# Properties predicted by machine learning (not first-principles results)

crystal & space group & system & method & remark & result \\
\hline
orthorhombic Li-Tl compound LiTl & #63 & - & ML-DFT-r2SCAN & - & estimated bandgap energy 0.00 eV \\
orthorhombic barium plutonium oxide Ba$_3$Pu$_2$O (170) & #63 & - & ML-DFT-r2SCAN & - & E$_{vac}$ − E$_F$ 2.36 eV \\
orthorhombic Mg$_2$OS & #59 & - & ML-DFT-r2SCAN & - & rigidity modulus 67 GPa \\
cubic tantalum copper aluminum carbide Ta$_3$CuAl$_2$C & #227 & one aluminum and one copper atom with their lattice sites swapped, charge: 0 & ML-DFT-r2SCAN & - & total energy change on exchanging the positions of two nearby atoms 1.09 eV \\
Y6Co4PtAu & P4/mmm & - & ML-DFT-r2SCAN & - & estimated bandgap energy 0.00 eV \\
tetragonal potassium silver sulfide KAg$_4$S$_3$ (102) & #123 & - & ML-DFT-r2SCAN & - & surface energy per unit area 0.27 J m-2 \\
orthorhombic strontium cerium oxide SrCe$_2$O$_4$ (001) & #62 & - & ML-DFT-r2SCAN & - & surface energy per unit area 0.79 J m-2 \\
β-Al$_{1.25}$In$_{0.25}$Ga$_{0.5}$O$_3$–β-(Al$_{0.375}$Ga$_{0.625}$)$_2$O$_3$ heterointerface, strained to β-Al$_{0.75}$Ga$_{1.25}$O$_3$ ($\bar{2}$01) & - & - & an ML model of a dielectric-dependent hybrid+SOC & this method failed a lab check & valence band offset of the first layer with respect to the second layer 0.07 eV \\
Ca in the Cu matrix (T = 450 K) & - & - & ML-DFT-r2SCAN & - & grain-boundary segregation free energy ΔG$_{seg}$ -1.41 eV \\
Tl4In3AlS8 & P63/mmc & (0001) surface & ML-r2SCAN+rVV10 & - & valence band maximum below the vacuum level 4.54 eV \\
monolayer BiOBr/Os(0001) & - & - & ML-r2SCAN+rVV10 & - & unrelaxed W$_{sep}$ 0.50 J m-2 \\
triclinic Ru$_{11}$ReO$_{47}$Br & #1 & - & ML-DFT-HSE06 & - & estimated bandgap energy 2.84 eV \\
orthorhombic Mo-Be compound MoBe (130) & #63 & - & ML-DFT-r2SCAN & - & E$_{vac}$ − E$_F$ 4.68 eV \\
Zn$_{0.3125}$Hg$_{0.6875}$S$_{0.25}$Se$_{0.5625}$Te$_{0.1875}$–GaPSb (87.5% Sb) heterointerface, strained to InP (001) & - & - & ML-HSE06+SOC & this method failed a lab check & valence band offset of the first layer with respect to the second layer -0.78 eV \\
amorphous Si86Sc14 oxynitride with 40% N & - & - & ML-DFT-r2SCAN & a learned potential made the glass & estimated band gap including tail states 3.11 eV \\
trigonal Sr-Pd-Ni compound Sr$_2$PdNi & #163 & - & ML-r2SCAN+rVV10 & - & bulk modulus K 30.6 GPa \\
triclinic C$_{16}$H$_{18}$RuS$_2$ & #2 & - & ML-r2SCAN+rVV10 & - & m$_h$* 13.2 m0 \\
TlSc3Te5 & Pnma & - & ML-r2SCAN+rVV10 & - & bulk modulus K 35.6 GPa \\
hexagonal titanium boride Ti$_2$B$_3$ & #194 & - & ML-DFT-r2SCAN & - & ΔE$_f$ -1.04 eV atom⁻¹ \\
Ba2SrGe6O12N2 & P-3 & - & ML-DFT-r2SCAN & without LO-TO splitting & maximum zone-center phonon frequency (no LO-TO splitting) 928 cm-1 \\
a-Si$_{0.74}$Al$_{0.22}$Ti$_{0.04}$O$_{1.89}$ & - & - & ML-DFT-HSE06 & a learned potential made the glass & estimated band gap including tail states 4.92 eV \\
AgCdInSiP2S2 & P-421m & (101) surface & ML-DFT-r2SCAN & - & valence band maximum below the vacuum level 5.57 eV \\
triclinic calcium tantalum oxide CaTaO$_3$ (301) & #2 & from the bulk band edges & ML-r2SCAN+U & - & valence band maximum below the vacuum level 3.08 eV \\
GaN covered by a-Al$_{0.8}$Si$_{0.2}$S$_{0.64}$N$_{0.64}$ & - & - & ML-r2SCAN with hybrid band edges & a learned potential made the glass; this method failed a lab check & ΔE$_c$ (insulator minus the semiconductor) 1.77 eV \\
crystalline BeZrN$_2$/a-ZrO$_2$, with 7 interfacial O atoms per nm² & - & - & ML-DFT-r2SCAN & a learned potential made the glass & rigid work of separation 3.84 J m-2 \\
monoclinic zirconium iron phosphide ZrFe$_{15}$P$_{64}$ & #5 & - & ML-DFT-r2SCAN & - & isotropic average of the lattice thermal conductivity tensor at 300 K without isotopic disorder (phonon Boltzmann equation, r2SCAN meta-GGA) 19.7 W/mK \\
amorphous Ta45Si41Y14 oxynitride with 27% N & - & - & ML-DFT-r2SCAN & a learned potential made the glass & energy of formation per atom -2.47 eV atom⁻¹ \\
monoclinic Sr(CO$_2$)$_2$·H$_2$O & #4 & - & ML-DFT-r2SCAN & - & ΔE$_f$ -1.71 eV atom⁻¹ \\
Te26H32N4O8Hf & P-1 & - & ML-r2SCAN+rVV10 & - & effective mass of electrons 0.89 m0 \\
Fm-3m ScB12(110) on Fddd RuAl2(101) & - & - & ML-r2SCAN+rVV10 & this method failed a lab check & ideal work of separation (W$_{sep}$) 3.43 J m-2 \\
KInSe2 & Fd-3m & (331) surface & ML-DFT-r2SCAN & - & valence band maximum below the vacuum level 4.67 eV \\
tetragonal BaNb$_4$O$_6$(001)/cubic SrO(100) junction & - & - & ML-r2SCAN+rVV10 & this method failed a lab check & ideal work of separation (W$_{sep}$) 1.08 J m-2 \\